Surrogate-model predictions

compound & theory & separation work [J/m^2] \\
\hline
cubic YB$_{12}$ (111) deposited on tetragonal MoSi$_{2}$ (110) & estimated r2SCAN+rVV10 & 4.1 \\
tetragonal Cu$_{2}$CdSiTe$_{4}$ (110) deposited on rhombohedral RbYS$_{2}$ (10$\bar{1}$4) & estimated r2SCAN+rVV10 & 0.44 \\